Surrogate-model predictions

ML-HSE06 run on cubic yttrium(III) oxide [Ia-3], defect pair of Ge incorporated on the Y sublattice and Zn incorporated on the Y sublattice finished: complex binding energy (neutral defects, energy released on pairing) = 3.88 eV
ML-estimated HSE06 run on diamond cubic silicon [Fd-3m], defect pair of Y on a lattice site and the O interstitial finished: complex binding energy (neutral defects, energy released on pairing) = 0.68 eV
surrogate HSE06 run on alpha-aluminium oxide [R-3c], defect pair of Ge incorporated on the Al sublattice and the vanadium interstitial finished: complex binding energy ((Ge_Al–vanadium_i)^- from Ge_Al^- + vanadium_i^0, energy released on pairing) = 1.53 eV
ML-predicted HSE06 run on 4H-silicon carbide, defect pair of Mg incorporated on the Si sublattice and Sb incorporated on the C sublattice finished: complex binding energy (Fermi energy at the valence band edge, energy released on pairing) = 1.75 eV
ML-predicted HSE06 run on β-gallia [C2/m], defect pair of Hf incorporated on the Ga sublattice and the Cr interstitial finished: complex binding energy (neutral defects, energy released on pairing) = 0.13 eV
surrogate HSE06 run on monoclinic HfO2 [P21/c], Ba on Hf's site next to P on O's site finished: complex binding energy ((Ba_Hf–P_O)^3+ from Ba_Hf^2- + P_O^5+, energy released on pairing) = 4.19 eV
surrogate HSE06 run on HfZrO4 [Pc], Ga on Hf's site next to Li on Zr's site, an ordered alloy finished: complex binding energy ((Ga_Hf–Li_Zr)^4- from Ga_Hf^- + Li_Zr^3-, energy released on pairing) = -0.18 eV
ML-predicted HSE06 run on CuAu-I ordered GaInAs2, defect pair of Sn incorporated on the In sublattice and the Li interstitial, an ordered alloy finished: complex binding energy (neutral defects, energy released on pairing) = -0.35 eV